ML-DFT-r2SCAN predicts that Sr2Pt3Si5 in Ibam, no. 72 has a σ_abs/V for a small spherical nanoparticle in water at λ = 400–700 nm of 20 μm²/μm³. ML-DFT-r2SCAN predicts that LaYIn3Pd15 in Fmm2, no. 42 has a ρλ product along the least favorable axis of 27 ×10⁻¹⁶ Ω m². ML-DFT-r2SCAN predicts that LiAu2Si in Pnma, no. 62 has an unscreened Drude plasma energy of 4.1 eV. ML-DFT-r2SCAN predicts that LaNd(PO4)2 in I-4m2, no. 119 has a hole effective mass along [001] of 6 mₑ.